Formula & Theory & Remark & Formation energy per atom [eV per atom] \\
\hline
amorphous B$_{29}$C$_{38}$N$_{16}$H$_{17}$ (at.%, density 2.721 g/cm³) & ML-r²SCAN+rVV10 & a learned potential made the glass & 0.05 \\
amorphous (ZrO$_{2}$)$_{0.824}$(P$_{2}$O$_{5}$)$_{0.124}$(B$_{2}$O$_{3}$)$_{0.053}$ & ML-r²SCAN+rVV10 & a learned potential made the glass & -3.31 \\